Machine-learning estimates, not calculations

ML-predicted r2SCAN+rVV10 run on hexagonal YSi2(10-10) grown on tetragonal AuBr(001) (remark: this method failed a lab check: work of separation) finished: work of separation per unit area = 0.29 J/m^2
ML-predicted r2SCAN+rVV10 run on 4H SiC(11-20) grown on monoclinic YTaO4(001) finished: work of separation per unit area = 2.85 J/m^2
ML-predicted r2SCAN+rVV10 run on Ag(111)/MoB2(10−14) interface (remark: this method has passed no lab check, and failed one on pairs that react) finished: interface separation energy = 2.29 J/m^2
ML-predicted r2SCAN+rVV10 run on hexagonal MoS2(0001) grown on cubic PbF2(111) finished: work of separation per unit area = 0.29 J/m^2
ML-predicted r2SCAN+rVV10 run on rhombohedral SbI3(01-12) grown on orthorhombic Ag2BaSnS4(100) finished: work of separation per unit area = 0.53 J/m^2
ML-predicted r2SCAN+rVV10 run on cubic Ni(110) grown on cubic TmTl(111) finished: work of separation per unit area = 3.31 J/m^2
ML-predicted r2SCAN+rVV10 run on hexagonal TaB2(10-11) grown on tetragonal LaCuOSe(100) (remark: this method failed a lab check: work of separation) finished: work of separation per unit area = 1.28 J/m^2
ML-predicted r2SCAN+rVV10 run on trigonal Ni2In3(01-11) grown on tetragonal TaAs(001) finished: work of separation per unit area = 2.97 J/m^2
ML-predicted r2SCAN+rVV10 run on I4/mmm Ca4P2O(001) on Pnma Sr3SiO(010) finished: work of separation per unit area = 0.9 J/m^2
ML-predicted r2SCAN+rVV10 run on cubic ZrC(100) grown on trigonal MgAl2C2(10-11) (remark: this method failed a lab check: work of separation) finished: work of separation per unit area = 2.28 J/m^2
ML-predicted r2SCAN+rVV10 run on cubic Cr3Si(110) grown on tetragonal MnIr(110) finished: work of separation per unit area = 5.13 J/m^2
ML-predicted r2SCAN+rVV10 run on P42/mnm IrO2(100) on P63mc ZnS(10-10) [4H polytype] (remark: this method failed a lab check: work of separation) finished: work of separation per unit area = 0.93 J/m^2
ML-predicted r2SCAN+rVV10 run on rhombohedral PtCoO2(0001) grown on cubic NbO(110) finished: work of separation per unit area = 4.67 J/m^2
ML-predicted r2SCAN+rVV10 run on hexagonal Pt2Si3(0001) grown on hexagonal LiPd(0001) finished: work of separation per unit area = 3.12 J/m^2
ML-predicted r2SCAN+rVV10 run on hexagonal AuSn(0001) grown on cubic Ni(110) finished: work of separation per unit area = 3.2 J/m^2
ML-predicted r2SCAN+rVV10 run on hexagonal PtSn(10-10) grown on tetragonal CoF2(100) (remark: this method failed a lab check: work of separation) finished: work of separation per unit area = 0.59 J/m^2